Approximate values from a learned model.

Calculations on the point defect Gd_Zn in orthorhombic Zn3BeO4 (zinc beryllium oxide) (Pmn21) with ML-r2SCAN with HSE06 band edges (remark: further charges may be stable; 4f levels left out) yield a (+/0) defect level above the top of the valence band of 3.47 eV.

With ML-DFT-HSE06, we obtain for the point defect F_S in hexagonal WSeS (P-6m2) (remark: further charges may be stable) a (+/0) defect level above the top of the valence band of 0.55 eV.

Calculations on the point defect N_O in tetragonal FeVO4 (iron vanadium oxide) (I41/amd) with ML-r2SCAN with HSE06 band edges (remark: further charges may be stable) yield a (+/0) defect level above the top of the valence band of 1.35 eV.

Calculations on H on Se's site in Ag2SnSeS2 (Imm2) with ML-r2SCAN+rVV10 with HSE06 band edges (remark: further charges may be stable) yield a (+/0) defect level above the top of the valence band of 0.62 eV.

With ML-DFT-HSE06, we obtain for the point defect Zn_Mg in tetragonal CaMg3Zn12Se16 (calcium magnesium zinc selenide) (I-4m2) (remark: further charges may be stable) a (+/0) defect level above the top of the valence band of 0.01 eV.

With ML-r2SCAN with HSE06 band edges, we obtain for Ti on Mg's site in MgSn2O5 (Cmcm) (remark: further charges may be stable) a (+/0) defect level above the top of the valence band of 3.59 eV.

Calculations on the point defect Al_Zn in cubic CdZn3Se4 (cadmium zinc selenide) (P-43m) with ML-r2SCAN with HSE06 band edges (remark: further charges may be stable) yield a (+/0) defect level above the top of the valence band of 2.09 eV.

With ML-DFT-HSE06, we obtain for Nd on Ag's site in BaAg2O2 (I41/amd) (remark: further charges may be stable; 4f levels left out) a (+/0) defect level above the top of the valence band of 2.56 eV.

Calculations on the point defect Pt_Sb in trigonal NaLi2CeSb2 (sodium lithium cerium antimonide) (P-3m1) with ML-r2SCAN with HSE06 band edges (remark: further charges may be stable) yield a (+/0) defect level above the top of the valence band of 0.24 eV.

Calculations on the point defect Ga_Zn in orthorhombic SnGa2ZnTe2Se3 (Imm2) with ML-r2SCAN+rVV10 with HSE06 band edges (remark: further charges may be stable) yield a (+/0) defect level above the top of the valence band of 1.14 eV.

With ML-DD-RSH-CAM, we obtain for the point defect Si_i in orthorhombic Mg3Si4Mo2S15 (Pbam) (remark: further charges may be stable) a (+/0) defect level above the top of the valence band of 1.56 eV.

Calculations on the point defect Si_i in tetragonal Zn3SiO5 (P4/nmm) with ML-r2SCAN with HSE06 band edges (remark: further charges may be stable) yield a (+/0) defect level above the top of the valence band of 3.76 eV.